# Neural-network predictions

Formula & Symmetry & Theory & Result \\
\hline
Li2ThPt2 intermetallic & R-3m, no. 166 & ML-DFT-r2SCAN & plasma frequency 4.33 eV \\
zirconium silver carbide Zr4AgC3 & R-3m, no. 166 & ML-r2SCAN, from the Fermi surface & mean plasma frequency 3.03 eV \\